A fitted model's guesses (not calculations)

We ran an ML model of a learned potential on amorphous Ta50Si34La16 oxynitride with 40% N and found that its volumetric mass density is 6.1 g/cm³.

We ran ML-r²SCAN on the (001) surface of La2TiO5 [Pnma] (from the bulk band edges) and found that its IP is 5.4 eV.

When the point defect Na_O in Na2Sn(SO4)2 [R-3m] is calculated with ML-DD-RSH-CAM (remark: further charges may be stable), the acceptor ionization energy (0/-1) is 4.4 eV.

We ran ML-r²SCAN on the huntite-type neodymium gallium borate(10-11) surface and found that its E_surf is 1.1 J/m2.

When Sb solute in hcp Co at 600 K is calculated with ML-r²SCAN, the intergranular segregation free energy is -0.6 eV.

We ran ML-r²SCAN on a dilute Ga impurity in rhenium (Re) [P63/mmc] and found that its ΔH_sol (elemental solute reference) is 0.4 eV.

We ran ML-r2SCAN+D3 on amorphous Ga34Sb9Te45Se12 (remark: a learned potential made the glass) and found that its estimated electronic band gap ignoring tail states is 1.4 eV.

We ran ML-r2SCAN+rVV10 on amorphous Sn36Zn36Mg28 oxide (remark: a learned potential made the glass) and found that its volumetric mass density is 5.5 g/cm³.